Approximate values from a learned model (not first-principles results)

We ran ML-r²SCAN+rVV10 with HSE06 band edges on Tb2O2Te(101) grown on RbHoS2(11-20) (remark: 4f levels left out) and found that its CBO (Tb2O2Te − RbHoS2) is -0.01 eV.